1. Y₃Ag₂ [I4/mmm]: ML-r2SCAN, quasi-harmonic to first order direction-averaged linear expansion coefficient αL(300 K) computed with the r2SCAN functional 12 ppm/K
2. Ti₃MoRh [Cmcm]: ML-r2SCAN, quasi-harmonic to first order direction-averaged linear expansion coefficient αL(300 K) computed with the r2SCAN functional 7 ppm/K
3. Li₃MgSbO₅ [P1̄]: ML-DFT-r2SCAN mean linear CTE at room temperature 18 ppm/K
4. Ni2SbTe [P-6m2]: ML-r2SCAN, quasi-harmonic to first order direction-averaged linear expansion coefficient αL(300 K) computed with the r2SCAN functional 14 ppm/K
5. CaMo₄O₈ [R3]: ML-r2SCAN+U mean linear CTE at room temperature 5 ppm/K
6. MgCN₂ [I4̄2d]: ML-r2SCAN, quasi-harmonic to first order direction-averaged linear expansion coefficient αL(300 K) computed with the r2SCAN functional 3 ppm/K
7. ScPt5 [P6/mmm]: ML-DFT-r2SCAN mean linear CTE at room temperature 10 ppm/K
8. LaAcCrN₄ [P2₁/m]: ML-r2SCAN+rVV10, quasi-harmonic to first order direction-averaged linear expansion coefficient αL(300 K) computed with the r2SCAN functional 8 ppm/K